Surrogate-model predictions

formula & theory & remark & work of separation [J m-2] \\
\hline
NiTe2(0001) on top of KErS2(0001) & ML-predicted r²SCAN+rVV10 & this method failed a lab check: work of separation & 0.3 \\
I4/mcm W5Si3(110) on P41212 SiO2(100) & ML-predicted r²SCAN+rVV10 & this method failed a lab check: work of separation & 2.5 \\
AgGaTe2(110) on top of Na2PtO2(001) & ML-predicted r²SCAN+rVV10 & - & 0.5 \\
Cmcm ScGe(111) on Fm-3m NdSe(100) & ML-predicted r²SCAN+rVV10 & - & 1.3 \\